# A fitted model's guesses for known or invented materials

* KP4O6Br (space group P6/mmm): ML-r2SCAN+rVV10 m_n* parallel to the (001) plane 0.7 m_e